Machine-learning estimates, not calculations

Pd13Te3(111) (Fd-3m) grown on YPt2(111) (Fd-3m)
functional: estimated r2SCAN+rVV10
interfacial work of separation: 4.06 J/m2

NbP(103) (I4_1md) grown on BaS(100) (Fm-3m)
functional: estimated r2SCAN+rVV10
remark: this method failed a lab check: work of separation
interfacial work of separation: 0.64 J/m2

Cmcm NiB(111) on P-3m1 Sb2Te(0001)
functional: estimated r2SCAN+rVV10
interfacial work of separation: 1.04 J/m2

I4/mmm TiAl3(001) on Fd-3m LaRu2(100)
functional: estimated r2SCAN+rVV10
interfacial work of separation: 3.94 J/m2

Bi(0001) (R-3m) grown on V3Sn(111) (Pm-3n)
functional: estimated r2SCAN+rVV10
interfacial work of separation: 1.96 J/m2

CuPd(110) deposited on rhombohedral MoB2-structured MoB2(10−14)
functional: estimated r2SCAN+rVV10
remark: this method has passed no lab check, and failed one on pairs that react
interfacial work of separation: 3.43 J/m2

Re(0001) deposited on MnP-structured NiSi(210)
functional: estimated r2SCAN+rVV10
remark: this method has passed no lab check, and failed one on pairs that react
interfacial work of separation: 3.91 J/m2

V3S(101) (I-42m) grown on VRh3(111) (Pm-3m)
functional: estimated r2SCAN+rVV10
interfacial work of separation: 4.11 J/m2

LiPb(10-11) (R-3m) grown on ZrSi(001) (Cmcm)
functional: estimated r2SCAN+rVV10
interfacial work of separation: 1.68 J/m2

P63/mmc Pm(0001) on Fd-3m LaMg2(110)
functional: estimated r2SCAN+rVV10
interfacial work of separation: 1.91 J/m2

SiS2(110) (Ibam) grown on WO3(001) (P4/nmm)
functional: estimated r2SCAN+rVV10
interfacial work of separation: 0.19 J/m2

Ti3Al(10-10) (P6_3/mmc) grown on GaPO4(10-10) (P3_121)
functional: estimated r2SCAN+rVV10
remark: this method failed a lab check: work of separation
interfacial work of separation: 2.27 J/m2

Pt(100) (Fm-3m) grown on Ti2GaN(0001) (P6_3/mmc)
functional: estimated r2SCAN+rVV10
interfacial work of separation: 6.63 J/m2

PtGe(001) (Pnma) grown on HoHg(100) (Pm-3m)
functional: estimated r2SCAN+rVV10
interfacial work of separation: 3.42 J/m2

ZrB12(111) (Fm-3m) grown on Ir(100) (Fm-3m)
functional: estimated r2SCAN+rVV10
interfacial work of separation: 5.69 J/m2

Pt2Ge(10-10) (P-62m) grown on Cr3C(001) (Pnma)
functional: estimated r2SCAN+rVV10
interfacial work of separation: 4.96 J/m2